Machine-learning estimates, not calculations

Ti (space group P63/mmc), Be_Ti–V_Ti pair, hcp / surrogate r2SCAN / activation energy for migration: 0.87 eV
3C-SiC, O_C with a neighbouring V_C in the 0 charge state / ML-HSE06 / rate-limiting migration barrier: 4.01 eV
GeO2 (space group P3121), W migration by the interstitial mechanism, α-quartz, charge 0 / estimated r2SCAN / migration barrier: 1.85 eV
rutile SnO2, Ge interstitial carrying total charge +4 / ML-r2SCAN / hopping barrier for long-range diffusion: 0.44 eV